Properties predicted by machine learning (not first-principles results)

| formula | space group | case | functional | remark | result |
|---|---|---|---|---|---|
| NaPtPS<sub>4</sub> | I4/mcm, no. 140 | - | ML-r2SCAN meta-GGA | - | effective mass of electrons 0.6 m_0 |
| CuHf<sub>2</sub>S<sub>4</sub> | Pnma, no. 62 | (001) facet | ML-r2SCAN meta-GGA | - | workfunction 4.4 eV |
| CsCl-type HoRh(100)/sulvanite-type Cu<sub>3</sub>VSe<sub>4</sub>(100) | - | - | ML-r2SCAN+rVV10 | this method failed a lab check | work of separation 2.1 J/m² |
| CaLa<sub>3</sub>Rh<sub>4</sub>O<sub>14</sub> | Pmna, no. 53 | - | ML-HSE06 hybrid DFT | - | estimated band gap 0.0 eV |
| amorphous W oxide | - | - | ML-r2SCAN+rVV10 | a learned potential made the glass | mass density (ρ) 5.4 g/cm^3 |
| Pt3Zn on InGaAs2(001) | - | - | ML-r2SCAN meta-GGA | - | specific interface energy γ<sub>i</sub> 0.4 J/m² |
| AlMo(BO<sub>3</sub>)<sub>2</sub> | P-42m, no. 111 | - | ML-r2SCAN+rVV10, without spin-orbit coupling, averaged at 300 K, over all directions | - | mean hole effective mass m<sub>h</sub>* 7 m_0 |
| CaAl<sub>2</sub>ThO<sub>6</sub> | Imm2, no. 44 | - | ML-r2SCAN meta-GGA | - | estimated band gap 5.0 eV |
| ScAg<sub>4</sub> on Si(100), with Sr segregation | - | - | ML-r2SCAN meta-GGA | - | specific interface energy γ<sub>i</sub> 0.4 J/m² |
| AlO<sub>1.29</sub>P<sub>0.14</sub> in contact with GaN | - | - | ML-r2SCAN with hybrid band edges | a learned potential made the glass; this method failed a lab check | conduction band offset (Al<sub>1</sub>O<sub>1.29</sub>P<sub>0.14</sub> relative to GaN) 2.8 eV |
| Hf4NiP | P4/mcc | - | ML-r2SCAN meta-GGA | - | B<sub>0</sub> 147 GPa |
| Ti<sub>4</sub>CSb | C2/c, no. 15 | - | ML-r2SCAN, quasi-harmonic to first order | - | direction-averaged linear expansion coefficient α<sub>L</sub>(300 K) computed with the r2SCAN functional 8 10⁻⁶/K |
| PdAu<sub>2</sub>Sb<sub>6</sub> | P-31m, no. 162 | - | ML-r2SCAN+rVV10 | - | Drude plasma frequency 4.9 eV |
| pyrite-type PdSb<sub>2</sub>(111)/monoclinic Ag<sub>2</sub>SiS<sub>3</sub>(10-1) | - | - | ML-r2SCAN+rVV10 | this method failed a lab check | work of separation 1.0 J/m² |
| LaCrBr<sub>7</sub> | P2<sub>1</sub>/m, no. 11 | - | ML-r2SCAN+U | - | effective mass of holes 2.7 m_0 |
| LiPrO<sub>2</sub> | P2<sub>1</sub>/c, no. 14 | (102) facet, from the bulk band edges | ML-r2SCAN meta-GGA | 4f levels left out | IP 4.7 eV |